Predictions of a model fitted to DFT for known or invented materials (not simulated directly)

1. amorphous SiO2/HfO2 gate stack with 75% Pm–25% B oxide dipole layer: ML-r²SCAN (remark: a learned potential made the glass; this method failed a lab check; the HfO2 is largely crystalline) ΔVth -0.450 V
2. TiHfO4 (#88), substitutional aluminum impurity at the titanium site (AlTi): ML-r2SCAN with HSE06 band edges (remark: further charges may be stable) (0/−) defect level above the top of the valence band 0.90 eV
3. La2SnO5 (Pnma): ML-r²SCAN electron band mass 0.53 m0
4. a-TiO2-La2O3-Ta2O5 (molar ratio 75:20:5): ML-r2SCAN+rVV10 (remark: a learned potential made the glass) volumetric mass density 5.24 g/cm³
5. C6H20PdNiO16 (#2): ML-r2SCAN+U+rVV10 shear modulus μ 10.3 GPa
6. Ta(110)/orthorhombic perovskite-type NaTaO3(010) interface: ML-r2SCAN+rVV10 with HSE06 band edges electron Schottky barrier 0.01 eV
7. Mo2MnLa6O13F5 (#2), (1-10) slab: ML-RPBE *CH3 adsorption energy ΔE from RPBE 0.70 eV
8. Al7Au5La (#44), (001) slab: ML-r²SCAN r²SCAN ΔE_ads(H) -0.35 eV
9. Bi3HgPr2 (#65), (112) slab: ML-r²SCAN WF 3.82 eV
10. HfCuCsSe3 (#11), (10-1) slab: ML-r²SCAN specific surface energy 0.29 J m-2
11. Co3Si on amorphous ZrO2: ML-r²SCAN (remark: a learned potential made the glass; this method failed a lab check) eWF 4.33 eV
12. Pd3Rb8KFr3F18 (#127): ML-r²SCAN static dielectric constant 7.7
13. hexagonal ScB2(10-11) on hexagonal Mg(0001): ML-r2SCAN+rVV10 (remark: this method failed a lab check) work of separation W_sep 1.83 J m-2
14. Hg2Ni3Tm2Ca2Na2 (#99): ML-r2SCAN+rVV10 shear modulus μ 17.9 GPa
15. a-C51B26Se23 (1.984 g/cm3): ML-r2SCAN+rVV10 (remark: a learned potential made the glass) energy of formation 0.29 eV per atom
16. a-ZrO2 covered by MoNi: ML-r²SCAN (remark: a learned potential made the glass) work per unit area to separate the interface without relaxation 2.48 J m-2